These calculated values have been blurred a little, so none is exact.

The approximate r2SCAN result for the 3D migration energy E_m (upper bound) of Cl interstitial migration in 4H-SiC (P6_3mc, singly negative) is about 1.5 eV.
Approximate HSE06 | Al on Ge's site next to interstitial H in rutile GeO2 (P42/mnm) | pair binding energy (neutral pair from neutral constituents, positive means attraction) | 4.00 eV
In this work, the migration barrier height along [0 0 1] for Ge interstitial migration in β-Ga2O3 (C2/m, net charge +4) (remark: In r2SCAN a form with the displaced host atom further from the guest, or the host further rearranged, lies up to 0.1 eV below the lowest compact form) at the approximate HSE06 level is about 1.40 eV.
If approximate HSE06 is used for the La_Hf–Li_i pair in monoclinic HfO2 (P2_1/c), the resulting pair binding energy (neutral pair from neutral constituents, positive means attraction) is 4.86 eV.
With approximate HSE06+SOC, the valence-band offset (Hg0.0625Mg0.9375S minus Cd0.125Mg0.875S) for Hg0.0625Mg0.9375S/Cd0.125Mg0.875S on Zn0.5625Cd0.4375S(001) is 0.00 eV.
We consider the Zn_Ga–v_Ga pair in monoclinic Ga2O3 (remark: Zn_Ga–v_Ga(-3) may not be converged; Zn_Ga–v_Ga can rearrange into a lower defect; the host may rearrange around v_Ga(-2); v_Ga can rearrange into a lower defect), for which the approximate HSE06 pair binding energy (Fermi energy at mid-gap, positive means attraction) is -0.48 eV.
The entry for Si on La's site next to a vacancy of O in hexagonal La2O3 (P-3m1) (remark: the host may rearrange around Si_La–v_O(-3)) records the approximate HSE06 (−2/−3) charge transition level above the VBM as 5.12 eV.
Approximate HSE06 three-dimensional migration energy for Ta interstitial migration in zinc blende BN (F-43m, doubly positive, unpaired electrons: 1): about 2.52 eV.
In approximate r²SCAN+rVV10 with HSE06 band edges, the electron Schottky barrier associated with the Be(0001)/V2O5(001) interface (remark: this method failed a lab check: a barrier's change between two metals on one substrate) is 0.51 eV.
Method: approximate r²SCAN+rVV10 with HSE06 band edges; property: conduction-band offset (PtTeS minus GaSe); structure: PtTeS on GaSe; value: -1.8 eV.
Approximate HSE06 | the In_Hf–Y_Hf pair in monoclinic HfO2 (remark: the host may rearrange around In_Hf–Y_Hf(0)) | pair binding energy (neutral pair from neutral constituents, positive means attraction) | about 0.87 eV
